ML estimates for possibly hypothetical materials (not first-principles results).

We ran ML-r2SCAN+U+rVV10 on KAgMgI4 [I-4, No. 82] and found that its average electron effective mass is 0.35 m0.

When LiCaBO3 [C2/m, No. 12] is calculated with ML-DFT-r2SCAN, the average electron effective mass is 0.70 m0.

When K2HoWO4(CrO4) [Ibca, No. 73] is calculated with ML-DFT-r2SCAN, the average electron effective mass is 5.5 m0.

When Rb3Ta2NCl10 [I4/mmm, No. 139] is calculated with ML-r2SCAN+rVV10, the average electron effective mass is 1.94 m0.

When Rb3KCu6S5 [P31m, No. 157] is calculated with ML-r2SCAN+rVV10, the average electron effective mass is 0.59 m0.

When Sr3Mg4ZnSi4O16 [Pna2_1, No. 33] is calculated with ML-DFT-r2SCAN, the average electron effective mass is 0.46 m0.

We ran ML-DFT-r2SCAN on YHf2At2H5Se2 [P312, No. 149] and found that its average electron effective mass is 0.82 m0.

We ran ML-r2SCAN+U on Ca3MgFe2O7 [P4mm] and found that its average electron effective mass is 16.1 m0.

When NiGa2SO6 [C2/c, No. 15] is calculated with ML-r2SCAN+U, the average electron effective mass is 3.7 m0.

We ran ML-DFT-r2SCAN on BaSn4(PO4)6 [R-3, No. 148] and found that its average electron effective mass is 0.55 m0.

We ran ML-r2SCAN+rVV10 on MgAgCl3 [P23, No. 195] and found that its average electron effective mass is 0.38 m0.

We ran ML-DFT-r2SCAN on La2O2(CO3) [Cmcm] and found that its average electron effective mass is 1.65 m0.